Predictions of a model fitted to DFT for real and hypothetical materials (not simulated directly).

ML-r2SCAN+rVV10 run on amorphous In64Si18Zn10Se8 oxide (remark: a learned potential made the glass) finished: density = 5.78 g/cm³
ML-r2SCAN+rVV10 run on glassy B₂O₃–SiO₂–Al₂O₃ (52.9 mol% B₂O₃, 34.7 mol% SiO₂, 12.4 mol% Al₂O₃) (remark: a learned potential made the glass) finished: density = 2.05 g/cm³
ML-r2SCAN+rVV10 run on glassy Al₂O₃–CaO–SiO₂–B₂O₃ (47.7 mol% Al₂O₃, 27.7 mol% CaO, 18.5 mol% SiO₂, 6.2 mol% B₂O₃) (remark: a learned potential made the glass) finished: density = 2.86 g/cm³
ML-r2SCAN+rVV10 run on amorphous Si48Ta42Hf10 oxide (remark: a learned potential made the glass) finished: density = 5.09 g/cm³
ML-r2SCAN+rVV10 run on glassy Ga₂O₃–Ta₂O₅–SnO₂ (42.9 mol% Ga₂O₃, 35.7 mol% Ta₂O₅, 21.4 mol% SnO₂) (remark: a learned potential made the glass) finished: density = 6.52 g/cm³
ML-r2SCAN+rVV10 run on glassy Sn₁₂Ge₁₇Se₇₁ (at.%) (remark: a learned potential made the glass) finished: density = 4.45 g/cm³
ML-r2SCAN+rVV10 run on amorphous Mg7Si5Te68S20 (remark: a learned potential made the glass) finished: density = 4.87 g/cm³
ML-r2SCAN+rVV10 run on glassy SiO₂-TiO₂ (molar ratio 61:39) (remark: a learned potential made the glass) finished: density = 2.68 g/cm³